# Neural-network predictions for materials that may not exist

[ML-r²SCAN+rVV10] KAg2Te2 in I4/mmm, (114) surface plane: work function = 4.61 eV
[an ML model of the study of adsorption in HSE06+D4 (starting from r²SCAN's structures)] CaCuP in P63/mmc, (10-11) surface: adsorption energy of O by HSE06+D4 = -0.70 eV
[ML-DFT-r2SCAN] Cu24Mn7Sb in Pm-3m, (110) surface plane: surface energy = 1.58 J/m²
[ML-DFT-r2SCAN] crystalline NiRh on amorphous Al2O3 with 4.5 O/nm² between them (remark: a learned potential made the glass): unrelaxed work of separation = 1.63 J/m²